These calculated values have been blurred a little, so none is exact

crystal; symmetry; case; method; remark; result
baddeleyite-type hafnium(IV) oxide; -; (Sr(Hf)–In(Hf)) defect complex; approximate HSE06; "the host may rearrange around In_Hf–Sr_Hf(+2); the host may rearrange around Sr_Hf(+2)"; binding energy of the complex (In(Hf)^0 + Sr(Hf)^+2 -> (In(Hf)-Sr(Hf))^+2, positive means attraction) 0.18 eV
alpha-quartz SiO2; P3221; B on Si's site next to Zr on Si's site; approximate HSE06; the host may rearrange around B_Si–Zr_Si(+1); charge-state transition level (+1/0) referenced to the VBM 0.42 eV
baddeleyite (zirconium(IV) oxide); -; Al(Zr) center; approximate HSE06; -; charge-state transition level (0/-1) referenced to the VBM 1.32 eV
α-Al2O3; R-3c; Ca on Al's site next to Hf on Al's site; approximate HSE06; -; binding energy of the complex (neutral defects, positive means attraction) 6.44 eV
diamond cubic Si; Fd-3m; As on Si's site next to Se on Si's site; approximate HSE06; -; binding energy of the complex (As(Si)^+1 + Se(Si)^0 -> (As(Si)-Se(Si))^+1, positive means attraction) 0.78 eV
3C-carborundum; F-43m; V(C)-mediated B(C) diffusion, 1+ charge state; approximate r2SCAN; -; 3D migration barrier 5.67 eV
hexagonal gallium mononitride; -; (N(i)–Ge(Ga)) defect complex; approximate HSE06; -; charge-state transition level (+1/0) referenced to the VBM 1.66 eV